ML-r2SCAN gives a neutral O vacancy in WMoO6 [P3] (O-rich) an energy of formation of 3.04 eV.
ML-r2SCAN gives a neutral strontium-site vacancy in Sr5Mg3Si6 [P2/m, No. 10] (Sr-rich conditions) an energy of formation of 2.49 eV.
ML-HSE06+D3 predicts that a neutral Te vacancy in ScGeTe3 [P-31c] (Te-rich) has an energy of formation of 1.82 eV.
ML-r2SCAN gives a neutral Pd vacancy in Cu2Pd6Mg [Fmmm] (Pd-rich) an energy of formation of 1.15 eV.
ML-r2SCAN gives a neutral Sr vacancy in SrTiO3 [Imma] (Sr-rich) an energy of formation of 9.52 eV.
ML-r2SCAN predicts that a neutral calcium-site vacancy in Ca2MgCd2CuAs13P3 [P-3m1, No. 164] (Ca-rich conditions) has an energy of formation of 4.85 eV.
ML-r2SCAN+rVV10 predicts that a neutral selenium-site vacancy in Cu7Si4Hg4GeSe16 [C2/c, No. 15] (Se-rich conditions) has an energy of formation of 1.57 eV.
ML-r2SCAN+rVV10 predicts that a neutral thulium-site vacancy in PbTmCuSe3 [Pnma, No. 62] (Tm-rich conditions) has an energy of formation of 6.72 eV.
ML-r2SCAN predicts that a neutral rhodium-site vacancy in CaRh2Sn2 [I4/mmm, No. 139] (Rh-rich conditions) has an energy of formation of 1.28 eV.
ML-PBEsol gives a neutral cobalt-site vacancy in MoCoB [Pnma, No. 62] (Co-rich conditions) an energy of formation of 2.40 eV.
ML-HSE06+D3 gives a neutral sulfur-site vacancy in AlAsS3 [Cm, No. 8] (S-rich conditions) an energy of formation of 1.33 eV.
ML-r2SCAN+rVV10 predicts that a neutral selenium-site vacancy in TlLaSe2 [R-3m, No. 166] (Se-rich conditions) has an energy of formation of 4.44 eV.
ML-r2SCAN gives a neutral O vacancy in Sr6YAl(GdO3)6 [R-3] (O-rich) an energy of formation of 6.62 eV.
ML-r2SCAN gives a neutral molybdenum-site vacancy in Mo2Ga [I4/mmm, No. 139] (Mo-rich conditions) an energy of formation of 1.68 eV.
ML-r2SCAN gives a neutral Cu vacancy in CuV2S6 [P-1] (Cu-rich) an energy of formation of 1.48 eV.
ML-r2SCAN gives a neutral nickel-site vacancy in NbNiPd [P4/nmm, No. 129] (Ni-rich conditions) an energy of formation of 1.73 eV.